compound	symmetry	theory	result
Hf10La13O42Os	R3	ML-r2SCAN+U	magnetic energy difference ΔE = E_other − EFM (lowest-energy other order) 0 meV per magnetic atom
Al2TiV	Immm	ML-r2SCAN meta-GGA	Poisson's ratio σ 0.241